Within ML-r2SCAN+rVV10, orthorhombic Bi2Sr5Te8 (Immm) is found to have an estimated E_gap of 1.19 eV.
Within ML-r2SCAN+rVV10, CrSn3Se6 (R3) is found to have an estimated E_gap of 0.00 eV.
Within ML-r2SCAN meta-GGA, Y4Au3Hf (Pmm2) is found to have an estimated E_gap of 0.00 eV.
orthorhombic Zn5V6 (Ibam) was studied in ML-r2SCAN meta-GGA, where its estimated E_gap equals 0.00 eV.
L12 AlPt3 was studied in ML-revTPSS, where its estimated E_gap equals 0.00 eV.
Within ML-r2SCAN meta-GGA, orthorhombic Ag4SrCa3 (Pmm2) is found to have an estimated E_gap of 0.00 eV.
monoclinic CdCO3·H2O (C2/c) was studied in ML-r2SCAN+rVV10, where its estimated E_gap equals 3.99 eV.
Within ML-r2SCAN meta-GGA, Ag3ScGeO5 (P21/c) is found to have an estimated E_gap of 0.97 eV.
tetragonal Al5HfLa (P4/mmm) was studied in ML-r2SCAN meta-GGA, where its estimated E_gap equals 0.00 eV.
Within ML-r2SCAN meta-GGA, Zr6MoSb2 (P-62m) is found to have an estimated E_gap of 0.00 eV.
monoclinic AlPrSb2 (P21/m) was studied in ML-r2SCAN meta-GGA (remark: 4f levels left out), where its estimated E_gap equals 0.00 eV.
Within ML-r2SCAN meta-GGA, orthorhombic Ga7Zn5Cu (Imm2) is found to have an estimated E_gap of 0.00 eV.